Estimates, from a fitted model

For each compound: ML-estimated θ_D [K]; ML-estimated polycrystalline bulk modulus [GPa]
Sn0.86Sc0.14Te: 200 40.4
Pt1.8Al0.2Ge: 211 201
Dy6MnTe2 (P-62m): 193 59
SrPd2Fe9: 336 115
Zr0.57Nb0.43: 189 113
CuCo2Sn: 351 163